Estimates, from a fitted model

For each compound: ML-estimated indentation hardness [GPa]; ML-estimated melting temperature [kelvin]; ML-estimated shear modulus μ [GPa]; ML-estimated formation enthalpy [eV atom⁻¹]
K2.6Rb0.4Sb2Au3 | 1.24, 916, 10.5, -0.42
Zr0.7708Tm0.0492Mo0.1Si1.08 | 10.4, 2192, 100, -0.85
AsSi6 | 8.7, 1352, 58, -0.06
Ni0.76Ir0.24 | 1.70, 1748, 97, 0.00
GdCl6 | 0.84, 444, 6.1, -1.52
Sm5Mg5Ga12Co4Si6 | 5.6, 1312, 58, -0.52
Ta2.29Cr0.3Er0.041Ti0.369O5 | 14.5, 2053, 83, -2.80
La2Pd2Yb | 2.15, 1140, 16.6, -0.72
V5SnB2 | 12.3, 2056, 120, -0.49
Dy5Al12Cd5Si6Fe4 | 5.9, 1307, 60, -0.40
K9TbTe6 | 0.59, 1203, 8.3, -1.26
LaMg3Nb3CuO13 | 9.3, 1808, 72, -2.92
AgSbTe | 1.57, 783, 15.7, -0.10
Ti1.7Cr1.3 | 4.60, 1563, 59, -0.04
SmCo2Fe6 | 5.8, 1454, 57, -0.07
V11Si8 | 12.1, 2122, 117, -0.59
AgMn2Ge2 | 3.79, 1086, 45.7, -0.07
Zr1.5Ni2Zn1.5 | 8.5, 1339, 54, -0.47
Lu2V2Si3 | 9.2, 1995, 83, -0.73
Rb5Al3F14 | 1.37, 960, 16.7, -3.58
CdPSi5 | 7.1, 1189, 47.7, -0.04
Zn8Ru5 | 4.31, 1416, 67, -0.13
CeDy3Sb4 | 3.24, 2235, 37.2, -1.25
FeCoNiW | 4.72, 1598, 99, -0.04
Hf6C5 | 17.7, 3649, 154, -1.07
C0.94Al0.06 | 41.3, 1959, 129, 0.06
Mn3As4H12Br2O16 | 1.80, 727, 19.3, -1.32
Ti0.13V0.87C | 33.9, 2763, 204, -0.58
NaSrNdWO6 | 6.0, 1954, 55, -2.91
In0.6Al0.4N | 10.8, 1931, 81, -0.68
Tl9SbS6 | 0.57, 707, 8.5, -0.35
Cr0.993Pt0.009Os0.01Sb0.989S0.993 | 4.02, 1248, 35.8, -0.50